Estimates for ideal, clean interfaces

## Mg(10-10) deposited on SrZn2P2(0001)
estimated r2SCAN+rVV10 results
remark: this method failed a lab check: work of separation
ideal work of separation (W_sep): 1 J/m2

## Co2MnAl(100) deposited on NbB2(10-11)
estimated r2SCAN+rVV10 results
ideal work of separation (W_sep): 4 J/m2

## B-terminated aluminium diboride-type ScB2(11−21) covered by TiN(001)
estimated r2SCAN+rVV10 results
remark: this method has passed no lab check, and failed one on pairs that react
separation work: 2 J/m2

## FeS2(100) deposited on Cs2TeCl6(100)
estimated r2SCAN+rVV10 results
ideal work of separation (W_sep): 0.2 J/m2

## Mg(10-11) deposited on W2C(010)
estimated r2SCAN+rVV10 results
ideal work of separation (W_sep): 3.2 J/m2

## TiSi2(111) (Fddd) deposited on CoAl(110)
estimated r2SCAN+rVV10 results
ideal work of separation (W_sep): 3.4 J/m2

## BaAgSb(10-10) deposited on Cs2SnCl6(110)
estimated r2SCAN+rVV10 results
ideal work of separation (W_sep): 0.9 J/m2

## Pnma GdGaO3(001) on P63/mmc LiO(11-20)
estimated r2SCAN+rVV10 results
ideal work of separation (W_sep): 2.1 J/m2

## NiSi2(111) deposited on Ti(0001)
estimated r2SCAN+rVV10 results
ideal work of separation (W_sep): 3.9 J/m2

## Nb(110) deposited on NbRh3(110)
estimated r2SCAN+rVV10 results
ideal work of separation (W_sep): 5 J/m2

## Fe3C(110) deposited on Ir3Ge7(100)
estimated r2SCAN+rVV10 results
ideal work of separation (W_sep): 3.2 J/m2

## BiInO3(010) deposited on rhombohedral GeTe(11-20)
estimated r2SCAN+rVV10 results
ideal work of separation (W_sep): 0.6 J/m2

## Si(111) deposited on RbHoS2(11-20)
estimated r2SCAN+rVV10 results
ideal work of separation (W_sep): 1.2 J/m2

## Sr2NI(0001) deposited on hexagonal CdS(0001)A
estimated r2SCAN+rVV10 results
ideal work of separation (W_sep): 1.1 J/m2